Estimates for ideal, clean interfaces

{"compound": "Pm-3m ThRh3(110) on I41/amd Sn(100)", "method": "ML-estimated r2SCAN+rVV10", "separation work [J m-2]": 3.65}
{"compound": "Pmmn Ag3Sn(100) on R3m InSe(0001)", "method": "ML-estimated r2SCAN+rVV10", "remark": "this method failed a lab check: work of separation", "separation work [J m-2]": 0.38}
{"compound": "IrSi (010) (Pnma) grown on CoSi2 (111) (Fm-3m)", "method": "ML-estimated r2SCAN+rVV10", "separation work [J m-2]": 3.09}
{"compound": "Sc (0001) on top of ZnWO4 (010) (wolframite type)", "method": "ML-estimated r2SCAN+rVV10", "remark": "this method failed a lab check: a work of adhesion's change between two substrates", "ideal work of separation (W_sep) [J m-2]": 3.27}
{"compound": "NiB (010) (Cmcm) grown on Cu3TaTe4 (110) (P-43m)", "method": "ML-estimated r2SCAN+rVV10", "remark": "this method failed a lab check: work of separation", "separation work [J m-2]": 0.89}
{"compound": "Mg2NF (001) (I41/amd) grown on BaF2 (110) (Fm-3m)", "method": "ML-estimated r2SCAN+rVV10", "separation work [J m-2]": 0.73}
{"compound": "Y3Ge5 (001) (Fdd2) grown on TaN (100) (Fm-3m)", "method": "ML-estimated r2SCAN+rVV10", "separation work [J m-2]": 1.71}
{"compound": "YPt2 (111) (Fd-3m) grown on Er (0001) (P63/mmc)", "method": "ML-estimated r2SCAN+rVV10", "separation work [J m-2]": 3.84}
{"compound": "KErS2 (10-11) (R-3m) grown on SrMg2As2 (0001) (P-3m1)", "method": "ML-estimated r2SCAN+rVV10", "separation work [J m-2]": 0.52}
{"compound": "NiGe (101) (Pnma) grown on YOF (01-12) (R-3m)", "method": "ML-estimated r2SCAN+rVV10", "remark": "this method failed a lab check: work of separation", "separation work [J m-2]": 0.82}
{"compound": "Pnma IrSi(011) on Pm-3m Sr3SnO(100)", "method": "ML-estimated r2SCAN+rVV10", "separation work [J m-2]": 2.22}
{"compound": "SrBi2Ta2O9 (100) (Cmc21) grown on ZnAl2Se4 (100) (I-4)", "method": "ML-estimated r2SCAN+rVV10", "separation work [J m-2]": 1.05}
{"compound": "TiAlN2 (001) (P4/mmm) [rock salt (100)] grown on YPt2 (100) (Fd-3m)", "method": "ML-estimated r2SCAN+rVV10", "separation work [J m-2]": 2.36}
{"compound": "Ru (0001) on top of TiSi (001) (FeB type)", "method": "ML-estimated r2SCAN+rVV10", "remark": "this method has passed no lab check, and failed one on pairs that react", "ideal work of separation (W_sep) [J m-2]": 4.63}
{"compound": "TaB2 (10-12) (P6/mmm) grown on Rh (110) (Fm-3m)", "method": "ML-estimated r2SCAN+rVV10", "separation work [J m-2]": 5.01}
{"compound": "Cu2SnTe3 (010) (Imm2) grown on Si2CN4 (100) (Aea2)", "method": "ML-estimated r2SCAN+rVV10", "remark": "this method failed a lab check: work of separation", "separation work [J m-2]": 0.39}
{"compound": "IrO2 (110) (P42/mnm) grown on LiPd (10-11) (P-6m2)", "method": "ML-estimated r2SCAN+rVV10", "separation work [J m-2]": 2.61}
{"compound": "TiH2 (112) (I4/mmm) grown on MgSc2S4 (110) (Fd-3m)", "method": "ML-estimated r2SCAN+rVV10", "remark": "this method failed a lab check: work of separation", "separation work [J m-2]": 1.12}
{"compound": "Cu (111) (Fm-3m) grown on LiRhO2 (10-14) (R-3m)", "method": "ML-estimated r2SCAN+rVV10", "remark": "this method failed a lab check: work of separation", "separation work [J m-2]": 1.94}
{"compound": "HoHg (111) (Pm-3m) grown on Cu3Al (100) (Pmmn)", "method": "ML-estimated r2SCAN+rVV10", "separation work [J m-2]": 2.49}
{"compound": "Nb3Si2 (111) (P4/mbm) grown on MoO2 (101) (P42/mnm)", "method": "ML-estimated r2SCAN+rVV10", "separation work [J m-2]": 3.45}
{"compound": "TbZn (110) (Pm-3m) grown on Sr3GeO (100) (Pnma)", "method": "ML-estimated r2SCAN+rVV10", "remark": "this method failed a lab check: work of separation", "separation work [J m-2]": 1.15}
{"compound": "Fm-3m VN(100) on F-43m HfPdSn(100)", "method": "ML-estimated r2SCAN+rVV10", "remark": "this method failed a lab check: work of separation", "separation work [J m-2]": 1.52}
{"compound": "YZn (111) (Pm-3m) grown on ZrSi2 (021) (Cmcm)", "method": "ML-estimated r2SCAN+rVV10", "separation work [J m-2]": 2.68}
{"compound": "Y4C5 (110) (Pbam) grown on RuO2 (110) (P42/mnm)", "method": "ML-estimated r2SCAN+rVV10", "separation work [J m-2]": 2.97}
{"compound": "Er (0001) (P63/mmc) grown on YbSi2 (11-20) (P6/mmm)", "method": "ML-estimated r2SCAN+rVV10", "separation work [J m-2]": 2.54}
{"compound": "Nb3Se4 (10-10) (P63/m) grown on Ba2ZrS4 (001) (I4/mmm)", "method": "ML-estimated r2SCAN+rVV10", "remark": "this method failed a lab check: work of separation", "separation work [J m-2]": 0.93}
{"compound": "Pnma Pt2Ge3(100) on Immm V3B4(112)", "method": "ML-estimated r2SCAN+rVV10", "separation work [J m-2]": 3.07}
{"compound": "Fm-3m Pd(110) on Pbcn W2C(010)", "method": "ML-estimated r2SCAN+rVV10", "separation work [J m-2]": 4.55}
{"compound": "Cu (100) (Fm-3m) grown on CrO2 (100) (P42/mnm)", "method": "ML-estimated r2SCAN+rVV10", "separation work [J m-2]": 1.84}
{"compound": "Mo3Al2C (100) (P4132) grown on NbP (001) (I41md)", "method": "ML-estimated r2SCAN+rVV10", "separation work [J m-2]": 4.51}
{"compound": "Pmmn RuB2(001) on Pbcn AlTaO4(010)", "method": "ML-estimated r2SCAN+rVV10", "remark": "this method failed a lab check: work of separation", "separation work [J m-2]": 1.58}